Surrogate-model predictions

1. rutile SnO2 (P42/mnm), As on Sn's site next to Y on Sn's site: surrogate HSE (remark: shallow levels aren't counted) trap depth Ec − Et (2+/+) 2.83 eV
2. zinc-blende SiGe (F-43m), Al on Ge's site next to B on Si's site, an ordered alloy: estimated HSE pairing energy for Al(Ge)⁻ + B(Si)⁻ + 2 h⁺ → (Al(Ge)–B(Si))⁰ (energy cost of separating the pair) -0.1 eV
3. diamond cubic Si (Fd-3m), Ag on Si's site next to interstitial N: ML-predicted HSE (remark: shallow levels aren't counted) trap depth Ec − Et (0/-) 0.36 eV
4. monoclinic ZrO2 (P2_1/c), C at an interstitial site complexed with F replacing O: estimated HSE (remark: shallow levels aren't counted) trap level Et − Ev (5+/2+) 2.59 eV
5. monoclinic HfO2 (P21/c), vacancy of Hf next to interstitial Mn: ML-predicted HSE pairing energy for Va(Hf)⁰ + Mn(i)²⁺ → (Va(Hf)–Mn(i))²⁺ (energy cost of separating the pair) 4.97 eV
6. zincblende ZnS, Ge(i) diffusion, 2+ charge state: ML-estimated r²SCAN migration barrier 0.92 eV
7. cubic Y2O3 (Ia-3), Co at an interstitial site complexed with a vacant Y site: ML-HSE (remark: shallow levels aren't counted) trap depth Ec − Et (-/2-) 1.95 eV
8. rhombohedral LaAlO3, Nb replacing La complexed with Mo replacing Al: ML-HSE (remark: shallow levels aren't counted) trap level Et − Ev (2+/+) 3.66 eV
9. rutile TiO2 (P4_2/mnm), Si replacing Ti complexed with F replacing O: ML-predicted HSE pairing energy for F(O)⁺ + Si(Ti)⁰ → (F(O)–Si(Ti))⁺ (energy cost of separating the pair) 0.05 eV
10. 4H-SiC, La–vacancy pair moving on the Si sublattice, 2- charge state: ML-predicted HSE migration barrier 3.96 eV
11. quartz (SiO2) (P3_221), P replacing Si complexed with Li replacing Si: estimated HSE pairing energy for neutral defects (energy cost of separating the pair) 6.31 eV
12. ordered Hf0.5Zr0.5O2 (Pc), Lu replacing Hf complexed with As replacing Zr, compositionally ordered alloy: surrogate HSE pairing energy for neutral defects (energy cost of separating the pair) 3.54 eV
13. hexagonal GaN, F at an interstitial site complexed with Ba replacing Ga: ML-HSE pairing energy for neutral defects (energy cost of separating the pair) 1.59 eV
14. h-BN (P6_3/mmc), Ge replacing B complexed with Be replacing B: ML-predicted HSE pairing energy for Be(B)⁻ + Ge(B)⁺ → (Be(B)–Ge(B))⁰ (energy cost of separating the pair) 1.12 eV
15. ceria (CeO2) (Fm-3m), Al on Ce's site next to Hf on Ce's site: estimated HSE (remark: shallow levels aren't counted) trap level Et − Ev (+/-) 0.97 eV
16. beta-Si3N4 (P6_3/m), vacant N site complexed with Y replacing Si: surrogate HSE pairing energy for EF at midgap (energy cost of separating the pair) 2.68 eV